La6Y3SnSe7 (P4/mmm, #123) / ML-r2SCAN+rVV10 / plasma frequency: 4.10 eV
β-Ga1.75In0.25O3/β-Ga0.5Al1.5O3, strained to β-Ga2O3 (−201) / an ML model of a dielectric-dependent hybrid with spin–orbit coupling (remark: this method failed a lab check) / electron barrier from the first layer into the second: 1.24 eV
amorphous Zr53Lu26Ta21 oxide / ML-r2SCAN+rVV10 (remark: a learned potential made the glass) / formation energy: -3.57 eV/atom
crystalline WGaC2/a-Al2O3 stack, with 2 interfacial O atoms per nm² / ML-r2SCAN meta-GGA (remark: a learned potential made the glass; this method failed a lab check) / effective work function: 4.17 eV
Li3Ir(PO4)2 (C2/c, #15) / ML-r2SCAN+U / hole mass: 3.7 m_e
C12H14CuN4O5 (C2) / ML-r2SCAN meta-GGA / electronic permittivity: 2.87
YNi/4H-SiC (000-1) metal-semiconductor junction / ML-r2SCAN meta-GGA / interface energy: 1.01 J/m²
AgPt2Se3 (P-3m1, #164) / ML-r2SCAN0 / static permittivity: 22.8
Sb (0001) in contact with AlF3 (10−10) (rhombohedral trifluoride type) / ML-r2SCAN+rVV10 with HSE06 band edges / electron barrier: 2.19 eV
FePt3 (Im-3m, #229) / ML-r2SCAN meta-GGA / mean linear thermal expansion at 300 K: 10.1 ppm/K
SrYF5 (C2/c, #15), vanadium-on-yttrium substitution, in the growth that favours it most / ML-r2SCAN with HSE06 band edges (remark: further charges may be stable) / formation energy with Fermi level in mid gap: 0.80 eV
hexagonal MoSe2 (0001)/tetragonal ZnP2 (001) interface / ML-r2SCAN+rVV10 (remark: this method failed a lab check) / work of separation: 0.37 J/m²